Estimates, from a fitted model

# ML-estimated bulk modulus B [GPa]; ML-estimated Debye temperature [K]
Sn3Cl2 is 28.0 170
In2Ru2O7 (Fd-3m) is 213 490
W0.7Mo0.3N0.98 is 375 500
LiO4PrTi is 124 510
Au0.5Pd0.5Te2 is 52 190
ScAu12 is 153 170
Ca11.52Ni0.48Be17O29 is 114 660
Ge0.25Al0.75 is 74 380
FeS1.86Cu0.14 is 85 390
ZrB is 175 600
CsH4O4Ru is 27.6 250
Os7O16Ir is 288 440
HfGeO is 183 400
SrLiZn2F7 is 64 350
tetragonal CaSm2Al2O7 (I4/mmm, no. 139) is 172 610
Y7Co9Ge17 is 121 350